Estimates, from a fitted model

For each compound: ML-estimated bulk modulus B [GPa]; ML-estimated enthalpy of formation [eV/atom]; ML-estimated room-temperature thermal conductivity [W/(m K)]; ML-estimated volume per atom [Å^3]; ML-estimated hardness [HV]
Sr0.95Zn0.05Te 37.4 -1.90 3.1 36 130
CaCr2In 59 -0.06 5.5 21 310
NdTi12Ru4 132 -0.33 7.2 16.9 610
FeNaO6Ti2 158 -2.74 3.6 10.8 777
Au0.61Pd0.39Te2 49.7 -0.15 1.4 26 160
KO6PdTe 56 -1.06 4.4 15.0 470
HgO6SmZr2 (R-3, No. 148) 141 -3.20 1.7 13.8 758
Y2Al0.03Si3.97CN6 165 -1.39 8 11.6 1900